# Properties predicted by machine learning for possibly hypothetical materials (not first-principles results)

We ran ML-r2SCAN+rVV10 on LaBiSbTePd₂ (space group R3m, #160) and found that its predicted band-gap energy is 0.00 eV.
We ran ML-r2SCAN+rVV10 on Mg3CdTe4 (space group P-4m2) and found that its predicted band-gap energy is 2.44 eV.
When Y₄Zr₄Pt₃S₉ (space group P6₃/mcm, #193) is calculated with ML-r²SCAN, the predicted band-gap energy is 0.00 eV.
When NbCl₃ (space group Pm3̄m, #221) is calculated with ML-r2SCAN+rVV10, the predicted band-gap energy is 0.05 eV.
When Al₃₂O₄₇ (space group P2, #3) is calculated with ML-r²SCAN, the predicted band-gap energy is 4.10 eV.
When Ca3Sc2Ti2GePt3 (space group P4/mmm) is calculated with ML-r²SCAN, the predicted band-gap energy is 0.00 eV.
When K3NaRu2O8 (space group C2/c) is calculated with ML-r²SCAN, the predicted band-gap energy is 1.27 eV.
We ran ML-r²SCAN on GdSbO₄ (space group I4₁/a, #88) and found that its predicted band-gap energy is 3.29 eV.